Estimated by a model fitted to DFT

Ho2O2Se(0001) on a BP(110) substrate was studied in estimated r2SCAN+rVV10, where its work of separation equals 0.94 J/m².

Within estimated r2SCAN+rVV10, PtSn(10-10) on a RbSmSe2(10-11) substrate (remark: this method failed a lab check: work of separation) is found to have a work of separation of 0.59 J/m².

Fm-3m Ni(110) on Aea2 Si2CN4(100) was studied in estimated r2SCAN+rVV10 (remark: this method failed a lab check: work of separation), where its work of separation equals 1.97 J/m².

cubic GaN(110) on a SrCaSi(100) substrate was studied in estimated r2SCAN+rVV10, where its work of separation equals 1.71 J/m².

Within estimated r2SCAN+rVV10, Be(0001) on a TiAl3(001) substrate is found to have a work of separation of 3.48 J/m².

KCl(100) on an AlN(0001)B substrate was studied in estimated r2SCAN+rVV10, where its work of separation equals 0.85 J/m².

Within estimated r2SCAN+rVV10, Ca(001) deposited on Na2O(111) (remark: this method failed a lab check: a work of adhesion's change between two substrates) is found to have a work of separation of 0.42 J/m².

SrPd5(10-10) on a Ta2N(11-2-1) substrate was studied in estimated r2SCAN+rVV10, where its work of separation equals 4.36 J/m².